formula & theory & remark & result \\
\hline
amorphous Re34Si25Ta24La17 oxide & ML-HSE06 & a learned potential made the glass & predicted electronic gap counting tail states 4.36 eV \\
Ge$_{23}$Si$_{54}$S$_{23}$ glass & ML-r²SCAN+D3 & a learned potential made the glass & predicted bandgap without tail states 1.59 eV \\
Ge$_{28}$Si$_{23}$Se$_{49}$ glass & ML-r²SCAN+D3 & a learned potential made the glass & predicted bandgap without tail states 1.60 eV \\
Si$_{0.7}$Al$_{0.24}$La$_{0.06}$O$_{1.345}$N$_{0.336}$ glass & ML-r²SCAN & a learned potential made the glass & predicted electronic gap counting tail states 3.56 eV \\
amorphous Sb44Sc29Al18Ti9 oxide & ML-HSE06 & a learned potential made the glass & predicted electronic gap counting tail states 4.21 eV \\
amorphous Ge17Ga31Te40Se12 & ML-r²SCAN+D3 & a learned potential made the glass & predicted bandgap without tail states 1.37 eV \\
Si$_{0.53}$Sc$_{0.38}$Ca$_{0.09}$O$_{1.067}$N$_{0.436}$ glass & ML-HSE06 & a learned potential made the glass & predicted electronic gap counting tail states 4.27 eV \\
Si$_{0.68}$Sc$_{0.25}$Al$_{0.07}$O$_{1.183}$N$_{0.438}$ glass & ML-HSE06 & a learned potential made the glass & predicted electronic gap counting tail states 4.37 eV \\
Sb$_{13}$Ga$_{7}$Se$_{80}$ glass & ML-r²SCAN+D3 & a learned potential made the glass & predicted bandgap without tail states 1.15 eV \\
31.6Al$_{2}$O$_{3}$-38.2MgO-15.8TiO$_{2}$-14.5SiO$_{2}$ glass (mol%) & ML-r²SCAN & a learned potential made the glass & predicted electronic gap counting tail states 3.36 eV \\
amorphous Si64Y19Zr17 oxynitride with 30% N & ML-HSE06 & a learned potential made the glass & predicted electronic gap counting tail states 4.03 eV \\
Ge$_{45}$Se$_{55}$ glass & ML-r²SCAN+D3 & a learned potential made the glass & predicted bandgap without tail states 1.60 eV \\
As$_{29}$Ga$_{10}$Si$_{7}$Te$_{54}$ glass & ML-r²SCAN+D3 & a learned potential made the glass & predicted bandgap without tail states 1.10 eV \\
Si$_{32}$Ga$_{15}$Ge$_{12}$Te$_{41}$ glass & ML-HSE06 & a learned potential made the glass & predicted bandgap without tail states 1.57 eV \\
70.1MgO-13Y$_{2}$O$_{3}$-16.9SiO$_{2}$ glass (mol%) & ML-HSE06 & a learned potential made the glass & predicted electronic gap counting tail states 4.90 eV \\
73.7SiO$_{2}$-21.1MgO-5.3Al$_{2}$O$_{3}$ glass (mol%) & ML-HSE06 & a learned potential made the glass & predicted electronic gap counting tail states 5.64 eV \\
42.5Al$_{2}$O$_{3}$-32.1Y$_{2}$O$_{3}$-14.2La$_{2}$O$_{3}$-11.3SiO$_{2}$ glass (mol%) & ML-HSE06 & a learned potential made the glass & predicted electronic gap counting tail states 5.29 eV \\
As$_{29}$Ga$_{9}$Se$_{62}$ glass & ML-HSE06 & a learned potential made the glass & predicted bandgap without tail states 2.09 eV \\
49SiO$_{2}$-33SrO-18MgO glass (mol%) & ML-r²SCAN & a learned potential made the glass & predicted electronic gap counting tail states 4.30 eV \\
Si$_{9}$As$_{12}$Ge$_{79}$ glass & ML-r²SCAN+D3 & a learned potential made the glass & predicted bandgap without tail states 1.35 eV \\
amorphous Si62Be27Sc11 oxynitride with 21% N & ML-r²SCAN & a learned potential made the glass & predicted electronic gap counting tail states 3.39 eV \\
Si$_{0.94}$Al$_{0.06}$O$_{1.177}$N$_{0.529}$ glass & ML-HSE06 & a learned potential made the glass & predicted electronic gap counting tail states 4.79 eV \\
Sb$_{17}$Si$_{3}$Te$_{45}$S$_{35}$ glass & ML-r²SCAN+D3 & a learned potential made the glass & predicted bandgap without tail states 1.08 eV \\
71.8SiO$_{2}$-23.7Y$_{2}$O$_{3}$-4.5Al$_{2}$O$_{3}$ glass (mol%) & ML-HSE06 & a learned potential made the glass & predicted electronic gap counting tail states 5.77 eV \\
amorphous Si16Ga9Se75 & ML-HSE06 & a learned potential made the glass & predicted bandgap without tail states 2.28 eV \\
amorphous Mg52Sb48 oxynitride with 20% N & ML-HSE06 & a learned potential made the glass & predicted electronic gap counting tail states 3.08 eV \\
41.7La$_{2}$O$_{3}$-42.5SiO$_{2}$-15.7Al$_{2}$O$_{3}$ glass (mol%) & ML-r²SCAN & a learned potential made the glass & predicted electronic gap counting tail states 4.37 eV \\
Mg$_{0.67}$Si$_{0.19}$La$_{0.14}$O$_{0.825}$N$_{0.29}$ glass & ML-r²SCAN & a learned potential made the glass & predicted electronic gap counting tail states 2.68 eV \\
amorphous Al40Si36Y24 oxide & ML-r²SCAN & a learned potential made the glass & predicted electronic gap counting tail states 4.53 eV \\
64.9SiO$_{2}$-25.7Sc$_{2}$O$_{3}$-9.5La$_{2}$O$_{3}$ glass (mol%) & ML-HSE06 & a learned potential made the glass & predicted electronic gap counting tail states 5.65 eV \\
Sc$_{0.73}$Si$_{0.23}$Ti$_{0.04}$O$_{1.251}$N$_{0.256}$ glass & ML-r²SCAN & a learned potential made the glass & predicted electronic gap counting tail states 3.05 eV \\
amorphous As27Sb5Cr8Te49Se11 & ML-r²SCAN+D3 & a learned potential made the glass & predicted bandgap without tail states 1.07 eV \\